Values estimated by a neural network for materials that may not exist

Within ML-r2SCAN, one palladium and one magnesium atom with their lattice sites swapped in magnesium palladium antimonide Mg4Pd5Sb4 (space group No. 160) (charge: 0) is found to have an energy to exchange two nearby atoms of 1.22 eV.
Within ML-HSE06, CuCrHfS4 (space group Imma) is found to have an electronic permittivity of 8.7.
Within ML-r2SCAN with HSE06 band edges, a Cd vacancy defect (v_Cd) in sodium cadmium aluminum sulfide NaCd2AlS4 (space group No. 2) (at the allowed chemical potentials that minimize its formation energy) (remark: further charges may be stable) is found to have a formation energy with Fermi level in mid gap of 1.65 eV.
Within ML-r2SCAN+rVV10 with HSE06 band edges, Mg(0001) on SiC(110) (zinc blende type) is found to have an electron barrier of 0.55 eV.
the calcium protactinium fluoride CaPaF6 (space group No. 12) was studied in ML-r2SCAN+rVV10, where its formation energy equals -3.92 eV/atom.
Within ML-r2SCAN+rVV10, Te16CAs15 (space group No. 217) is found to have a bulk modulus of 23.7 GPa.
Within ML-r2SCAN+rVV10 with HSE06 band edges, 1L-BiOI in contact with Td-WTe2 (remark: this method failed a lab check) is found to have an electron barrier of -0.10 eV.
Within ML-HSE06, N incorporated on the Te sublattice (N_Te) in ScSb3Te6 (space group No. 166) (remark: further charges may be stable) is found to have a transition level above valence band (0/-1) of 0.00 eV.
Within ML-r2SCAN, amorphous scandium-arsenic-tellurium (22 at.% Sc, 9 at.% As and 69 at.% Te) (remark: a learned potential made the glass) is found to have a static dielectric constant of 25.7.
Within ML-HSE06, Ag2Se2O3·H2O (space group No. 12) is found to have an electronic permittivity of 3.86.
The (130) surface of barium scandium telluride BaSc2Te4 (space group No. 63) was studied in ML-r2SCAN+rVV10, where its ionization potential equals 4.65 eV.
Within ML-r2SCAN, the zirconium titanium platinum oxide Zr2Ti7Pt7O32 (space group No. 8) (T = 300 K) is found to have an isotopically pure lattice thermal conductivity of 6.9 W/(m K).